Task: estimate the ML-r²SCAN result for Ba3NNb5O14 (P2, No. 3).
Answer: electron effective mass m* 0.97 m_0

Q: What does ML-HSE06 give for CaZnSnN2 (Pnma)?
A: The electronic part of the relative permittivity (εel) is 7.65.

Q: What does ML-r²SCAN+rVV10 with HSE06 band edges give for LaAlO3(11−20) (rhombohedral perovskite type) covered by V(110)?
A: The electron barrier height is 1.08 eV.

Q: What does ML-r²SCAN+rVV10 give for Ag3As2K3 (R-3m, No. 166) (absolute temperature 300 K)?
A: The κL (isotopically pure) is 0.98 W/(m K).

Task: estimate the ML-PBE0 result for CaLi3O5Sb (P-1, No. 2).
Answer: static k value 13.1

Task: estimate the ML-HSE06 result for SiZn2 (Fm-3m, No. 225).
Answer: predicted band gap 0.00 eV

Task: estimate the ML-PBEsol + spin-orbit coupling result for Hf2Zr2TiNbAs6 (P-3m1).
Answer: electrical resistivity at 300 K 54 μΩ-cm

Task: estimate the ML-r²SCAN result for As4TbY3 (Cmmm, No. 65).
Answer: bulk elastic modulus 82 GPa

Q: What does ML-r²SCAN+rVV10 give for amorphous Ge45Ti30La25 oxide (remark: a learned potential made the glass)?
A: The elastic modulus is 82 GPa.

Q: What does ML-r²SCAN+rVV10 give for AgPtSn2 (P-3m1, No. 164)?
A: The formation enthalpy is -0.29 eV/atom.

Q: What does ML-r²SCAN give for a (111) slab of Ca2S5SiY4 (P2/m, No. 10)?
A: The specific surface energy is 0.66 J m-2.

Q: What does ML-r²SCAN+rVV10 give for C6Cl2N2S2Se2 (P2_1/c, No. 14)?
A: The hole mass is 1.99 m_0.

Task: estimate the ML-r²SCAN+rVV10 result for a stack of two ZrSnTe monolayers (remark: this method failed a lab check).
Answer: W_sep 0.465 J m-2

Task: estimate the ML-r²SCAN with hybrid band edges result for a-LaN deposited on GaN (remark: a learned potential made the glass; this method failed a lab check).
Answer: electron injection barrier 0.09 eV

Q: What does ML-r²SCAN, quasi-harmonic to first order give for AlB2Co2 (Cmmm, No. 65)?
A: The average linear CTE at room temperature (r2SCAN) is 8.7 ppm/°C.

Task: estimate the ML-HSE06 result for melt-quenched amorphous Si–As–Se (18 at.% Si, 21 at.% As and 61 at.% Se) (remark: a learned potential made the glass).
Answer: predicted bandgap energy with band tails omitted 2.60 eV

Q: What does an ML model of the study of a defect (r²SCAN, against HSE06's band edges) give for As_S in AgBS2 (I-42d, No. 122) (remark: further charges may be stable)?
A: The formation energy of the defect with the Fermi level at mid-gap, under growth conditions that favour it is 1.15 eV.

Task: estimate the ML-r²SCAN result for AlRh3Zn2 (R-3m, No. 166).
Answer: bulk elastic modulus 183 GPa

Task: estimate the ML-r²SCAN+rVV10 with HSE06 band edges result for Fm-3m TiN(100) on Pa-3 RuS2(100) (remark: this method failed a lab check).
Answer: electron barrier height 0.04 eV

Task: estimate the ML-r²SCAN+rVV10 result for monolayer ZrS2 on ZrSiS.
Answer: rigid work of separation 0.27 J m-2

Q: What does ML-r²SCAN+rVV10 give for Cs2Dy2SeS3 (R-3m)?
A: The hole mass is 0.93 m_0.

Task: estimate the ML-r²SCAN+rVV10 result for melt-quenched amorphous SiAlSrOx (Si:Al:Sr = 81:13:6) (remark: a learned potential made the glass).
Answer: formation energy relative to the pure elements -3.03 eV/atom

Q: What does ML-r²SCAN+U give for a (010) slab of FeO8SbZr2 (Immm, No. 71)?
A: The valence band maximum below the vacuum level is 7.48 eV.

Q: What does ML-r²SCAN give for F4GaRb (Pnma, No. 62)?
A: The static k value is 6.9.

Task: estimate the ML-r²SCAN result for Ga3LiP2Se2 (Fmm2, No. 42).
Answer: clamped-ion permittivity ε∞ computed with the r2SCAN functional 7.43

Q: What does ML-r²SCAN+rVV10 give for Ti(0001) on TiSi2(001) (C49 structure) (remark: this method failed a lab check)?
A: The ideal work of separation is 4.37 J m-2.

Q: What does ML-HSE06 give for the (10-14) surface of CaMn(SeO4)2 (R-3) (from the bulk band edges)?
A: The valence band maximum below the vacuum level is 8.10 eV.

Task: estimate the ML-r²SCAN result for V_U[0] in Al8Ga4U (I4/mmm, No. 139) (in the uranium-rich limit).
Answer: formation energy E_f 1.86 eV

Task: estimate the ML-r²SCAN result for SnGe2As3 (C2/m).
Answer: bulk elastic modulus 23.4 GPa

Task: estimate the ML-r²SCAN result for Li in the Ta matrix (T = 550 K).
Answer: GB segregation free energy -0.89 eV

Q: What does ML-r²SCAN give for a-Co–Zr–Hf (86 at.% Co, 10 at.% Zr and 4 at.% Hf) (remark: a learned potential made the glass)?
A: The volumetric mass density is 9.01 g/cm³.

Q: What does ML-r²SCAN give for a (100) slab of NiSeTl (P2_13, No. 198)?
A: The ΔE_ads(COOH) at the r²SCAN level is -0.64 eV.